Estimates, from a fitted model

Columns: ML-estimated lattice constant [angstroms]; ML-estimated Debye temperature [kelvins]; ML-estimated enthalpy of formation ΔH_f [eV/at.]; ML-estimated atomic volume [Å³]
Ca0.1Eu0.9O (space group Fm-3m): 6.225 348 -3.16 17.00
Lu0.73Y0.27VO4 (space group I4_1/amd): 7.16 421 -3.15 13.03
YbMnCo4 (space group F-43m): 7.22 311 -0.18 13.69
Eu0.8Y0.2Pd3S4 (space group Pm-3n): 7.15 267 -0.96 18.43
Ba2YbOsO6 (space group Fm-3m): 8.36 370 -2.72 14.34
Ba4TiSb4 (space group P-43n): 11.72 172 -1.08 38.8
Sr2FeO1.2N2.8 (space group I4/mmm): 3.840 403 -1.30 14.44
LaNiBi (space group F-43m): 6.49 232 -0.81 24.8
O6RbSbW (space group Fd-3m): 11.30 370 -2.05 14.98
CeSi3 (space group Pm-3m): 4.383 411 -0.53 18.16
InFeTeO6 (space group P-3): 4.879 481 -1.55 11.50
KNa3SnO4 (space group I41/a): 10.02 346 -1.82 16.23